Surrogate-model predictions

P6/mmm VB2(10-12) on I-42m Cu2HgSiTe4(001) by ML-predicted r2SCAN+rVV10 (remark: this method failed a lab check: work of separation) -> work of separation 2.1 J/m²
YZn(111)/rhombohedral MoS2(0001) by ML-predicted r2SCAN+rVV10 (remark: this method failed a lab check: work of separation) -> work of separation 1.44 J/m²
P-31m Ta2N(10-10) on P42/mnm MgTa2O6(101) by ML-predicted r2SCAN+rVV10 (remark: this method failed a lab check: work of separation) -> work of separation 2.22 J/m²
NbAu2(10-10)/YGe3(001) by ML-predicted r2SCAN+rVV10 -> work of separation 3.13 J/m²
Rb2S(110)/CaP(10-10) by ML-predicted r2SCAN+rVV10 -> work of separation 1.03 J/m²
Al(001) coating on Pd-ended PdCoO2(0001) by ML-predicted r2SCAN+rVV10 (remark: this method has passed no lab check, and failed one on pairs that react) -> work of separation 5.42 J/m²
Cu2ZnGeS4(110)/Cs2GeF6(110) by ML-predicted r2SCAN+rVV10 -> work of separation 0.21 J/m²
CaI2(0001)/K3OI(100) by ML-predicted r2SCAN+rVV10 -> work of separation 0.26 J/m²
F-43m SiC(110) on P4/nmm AgLaOS(001) by ML-predicted r2SCAN+rVV10 -> work of separation 1.65 J/m²
BaCu2O2(001)/NaBr(100) by ML-predicted r2SCAN+rVV10 -> work of separation 0.73 J/m²
Li(100)/YGe(111) by ML-predicted r2SCAN+rVV10 -> work of separation 1.28 J/m²
LiZn(100)/ZrMo2(110) by ML-predicted r2SCAN+rVV10 -> work of separation 2.71 J/m²